Estimates for ideal, clean interfaces

formula, method, interface separation energy [J/m2]
silver thioarsenite (11-20) (R3c) on a titanium dioxide (110) (P42/mnm) substrate, surrogate r2SCAN+rVV10, 0.58